Source of all values: a machine-learned model estimating the named method's output, not calculations or measurements. Some random noise has been added.

In surrogate r2SCAN, the relaxed work of separation (cost per unit area of detaching the film, with the impurity on the more favourable face) associated with Cd(0001) bonded to B-ended AlB2(0001) (aluminium diboride structure) with 11.0 Si atoms per square nanometre in between (remark: not checked against measurements) is 0.5 J/m².
Entry for an overlayer of Mo(110) on baddeleyite-type HfO2(111) with 8.2 atoms/nm² of S at the buried interface (remark: not checked against measurements): surrogate r2SCAN relaxed separation work = 0.1 J/m2.
For the relaxed work of separation (cost per unit area of detaching the film, with the impurity on the more favourable face) of an interface holding 3.0e14 B atoms per square centimetre between Tl(0001) and lithium metasilicate-type Li2SiO3(100) (remark: this method failed a lab check: a work of adhesion's change between two substrates), surrogate r2SCAN+rVV10 yields 0.5 J/m².
Going by surrogate r2SCAN, the relaxed film-substrate work of separation for the TiN(001)/TaN(10-10) (tungsten carbide structure) junction incorporating Si impurities at 1.4e15 cm⁻² (remark: not checked against measurements) should be 0.4 J/m².
In the surrogate r2SCAN+rVV10 description of the Sn(100)-on-δ-MoN-type MoN(0001) interface carrying 0.92 ML of Ti (remark: this method has passed no lab check, and failed one on pairs that react), the work of separation is about 2.68 J/m2.
With surrogate r2SCAN+rVV10, the work of adhesion (energy per area to part the interface into relaxed surfaces, leaving the impurity where the energy is lower) for a film of Nb(110) on Ta-ended Ta2B(001) (CuAl2 structure) with Cr at a dose of 1.2e15 cm^-2 at the interface (remark: this method has passed no lab check, and failed one on pairs that react) is 4.7 J/m².
The relaxed work of adhesion that surrogate r2SCAN+rVV10 assigns to W(110) on rock salt-type ZrC(110) with O at an areal density of 8.0 nm^-2 between them (remark: this method has passed no lab check, and failed one on pairs that react) is 2.6 J/m2.
Q: What is the surrogate r2SCAN separation energy per unit area (after relaxation, impurity kept on the side that minimizes the energy) for Pd(111) in contact with MgAl2O4(001) (spinel structure) across an interface containing Ti at an areal density of 9.2 nm^-2 (remark: not checked against measurements)? A: 1.2 J/m2.
Evaluating the relaxed separation work (lower of the values for leaving the impurity on the film or on the substrate) for the Ta(110)/C54-type TiSi2(010) junction incorporating 7.9 atoms of Al per square nanometre (remark: this method has passed no lab check, and failed one on pairs that react) with surrogate r2SCAN+rVV10 gives 3.2 J/m².
Checked the surrogate r2SCAN+rVV10 relaxed work of separation for RuAl(110) on orthorhombic perovskite-type SrHfO3(001) with 2.1 atoms of S per square nanometre where the two meet (remark: this method failed a lab check: a work of adhesion's change between two substrates) and got 0.8 J/m².
For a layer of Sb(0001) on a substrate of NiSi(011) (MnP structure) with 5.0 atoms/nm² of C sandwiched between them (remark: not checked against measurements), the surrogate r2SCAN separation energy per unit area (after relaxation, impurity kept on the side that minimizes the energy) is 0.64 J/m2.
